ML-r2SCAN predicts that amorphous Se64Zn36 oxynitride with 16% N (remark: a learned potential made the glass) has a static relative permittivity of 10. ML-r²SCAN+rVV10 gives the (0001) surface plane of NaNdS₂ (R-3m) (remark: 4f levels left out) an ionisation energy of 4.0 eV.